{"compound": "rhombohedral lithium strontium iodide (Li4SrI6)", "space_group": "R-3c", "system": "(11-20) surface plane", "method": "ML-r2SCAN+rVV10", "ionization potential [eV]": 6.49}
{"compound": "monoclinic silver zinc indium sulfide (AgZnInS3)", "space_group": "Cm", "system": "(010) surface plane", "method": "ML-r2SCAN meta-GGA", "ionization potential [eV]": 5.98}
{"compound": "orthorhombic potassium silver vanadium sulfide (K2AgVS4)", "space_group": "Fddd", "system": "(001) surface plane", "method": "ML-r2SCAN meta-GGA", "ionization potential [eV]": 4.78}
{"compound": "LaYB2O6", "space_group": "P-1", "system": "(01-1) surface", "method": "ML-r2SCAN+rVV10", "ionization potential [eV]": 6.24}
{"compound": "ReS2O9Cl", "space_group": "P-1", "system": "(001) surface", "method": "ML-r2SCAN+rVV10", "ionization potential [eV]": 8.70}
{"compound": "triclinic SbNOF8", "space_group": "P1", "system": "(010) surface plane", "method": "ML-r2SCAN meta-GGA", "ionization potential [eV]": 10.27}
{"compound": "trigonal manganese scandium sulfide (Mn6Sc2S9)", "space_group": "P-31m", "system": "(11-20) surface plane", "method": "ML-r2SCAN meta-GGA", "ionization potential [eV]": 5.29}
{"compound": "monoclinic barium indium phosphide (BaIn2P2)", "space_group": "P21/m", "system": "(100) surface plane", "method": "ML-r2SCAN meta-GGA", "ionization potential [eV]": 3.98}
{"compound": "monoclinic FeBa7Si2As2O18", "space_group": "C2/c", "system": "(110) surface plane", "method": "ML-r2SCAN meta-GGA", "ionization potential [eV]": 3.61}
{"compound": "trigonal GaSiCN", "space_group": "P3m1", "system": "(0001) surface plane", "method": "ML-r2SCAN meta-GGA", "ionization potential [eV]": 5.37}
{"compound": "orthorhombic ZnSr2SbAs", "space_group": "Cmc21", "system": "(110) surface plane", "method": "ML-r2SCAN+rVV10", "ionization potential [eV]": 3.31}
{"compound": "Li(NH3)At", "space_group": "P21", "system": "(10-2) surface", "method": "ML-r2SCAN+rVV10", "ionization potential [eV]": 5.54}
{"compound": "orthorhombic calcium cadmium telluride (CaCd2Te3)", "space_group": "Imm2", "system": "(132) surface plane", "method": "ML-r2SCAN meta-GGA", "ionization potential [eV]": 5.73}
{"compound": "orthorhombic TlSb2O4F", "space_group": "Pmmn", "system": "(001) surface plane", "method": "ML-r2SCAN meta-GGA", "ionization potential [eV]": 5.53}
{"compound": "SnSb2S2F4", "space_group": "I4/mmm", "system": "(116) surface", "method": "ML-r2SCAN meta-GGA", "ionization potential [eV]": 5.40}
{"compound": "trigonal CdS2H2", "space_group": "P-3m1", "system": "(0001) surface plane", "method": "ML-r2SCAN+rVV10", "ionization potential [eV]": 5.34}
{"compound": "tetragonal potassium gadolinium hafnium oxide (KGdHfO4)", "space_group": "P-421m", "system": "(110) surface plane", "method": "ML-r2SCAN meta-GGA", "ionization potential [eV]": 4.88}
{"compound": "tetragonal aluminum iridium hydride (Al2IrH5)", "space_group": "P4/nmm", "system": "(101) surface plane", "method": "ML-r2SCAN meta-GGA", "ionization potential [eV]": 4.81}
{"compound": "orthorhombic gadolinium lutetium cobalt oxide (GdLuCo2O6)", "space_group": "Pmn21", "system": "(110) surface plane", "method": "ML-r2SCAN meta-GGA", "ionization potential [eV]": 4.96}
{"compound": "monoclinic potassium bismuth selenide (K2Bi8Se13)", "space_group": "C2/m", "system": "(20-1) surface plane", "method": "ML-r2SCAN meta-GGA", "ionization potential [eV]": 5.04}
{"compound": "monoclinic Zn3V2O8 (trizinc divanadate)", "space_group": "C2/c", "system": "(11-3) surface plane", "method": "ML-r2SCAN meta-GGA", "ionization potential [eV]": 7.57}
{"compound": "triclinic strontium zinc sulfide (SrZnS2)", "space_group": "P-1", "system": "(1-22) surface plane", "method": "ML-r2SCAN meta-GGA", "ionization potential [eV]": 5.16}
{"compound": "MgHfN2", "space_group": "P63/mcm", "system": "(10-11) surface", "method": "ML-r2SCAN meta-GGA", "ionization potential [eV]": 4.25}
{"compound": "RbHgMoS4", "space_group": "I-4", "system": "(101) surface", "method": "ML-r2SCAN+rVV10", "ionization potential [eV]": 5.02}
{"compound": "orthorhombic potassium indium bismuth fluoride (KInBiF6)", "space_group": "Pmmm", "system": "(101) surface plane", "method": "ML-r2SCAN meta-GGA", "ionization potential [eV]": 5.46}
{"compound": "orthorhombic AlScK2Si2O8", "space_group": "Pna21", "system": "(010) surface plane", "method": "ML-r2SCAN meta-GGA", "ionization potential [eV]": 5.18}
{"compound": "orthorhombic Ca2Ta2O7 (calcium pyrotantalate)", "space_group": "Cmcm", "system": "(010) surface plane", "method": "ML-r2SCAN meta-GGA", "ionization potential [eV]": 6.75}
{"compound": "orthorhombic strontium hafnium selenide (Sr2HfSe4)", "space_group": "Pbam", "system": "(111) surface plane", "method": "ML-r2SCAN+rVV10", "ionization potential [eV]": 4.61}
{"compound": "NaPtPaS3", "space_group": "Cmcm", "system": "(131) surface", "method": "ML-r2SCAN meta-GGA", "ionization potential [eV]": 4.63}
{"compound": "monoclinic aluminum zirconium oxide (Al2Zr2O7)", "space_group": "P21/c", "system": "(110) surface plane", "method": "ML-r2SCAN meta-GGA", "ionization potential [eV]": 7.06}
{"compound": "monoclinic RuYCaSrO6", "space_group": "Pc", "system": "(010) surface plane", "method": "ML-r2SCAN meta-GGA", "ionization potential [eV]": 5.27}
{"compound": "BeCdSeS", "space_group": "P3m1", "system": "(11-20) surface", "method": "ML-r2SCAN meta-GGA", "ionization potential [eV]": 6.01}